Estimated by a model fitted to DFT

When the Na_Hf-V_O pair in baddeleyite-type HfO2 is calculated with estimated HSE06, the binding energy at E_F = mid-gap is 2.48 eV. We ran ML-estimated HSE06 on the Si_Cu-Si_O pair in Cu2O (Pn-3m) and found that its binding energy (positive if they attract) (between neutral defects) is 0.71 eV. When the Zr vacancy next to a Fe atom at an interstitial site in Hf0.5Zr0.5O2 in hafnia's polar orthorhombic form, with Hf and Zr in alternate (001) planes is calculated with ML-estimated HSE06, the binding energy (positive if they attract) (v_Zr(-4) + Fe_i(+3) → v_Zr–Fe_i(-1)) is 4.78 eV. When interstitial Be next to interstitial Be in rutile SnO2 (P42/mnm) is calculated with ML-estimated HSE06, the pair binding energy at total charge +4 is -1.26 eV.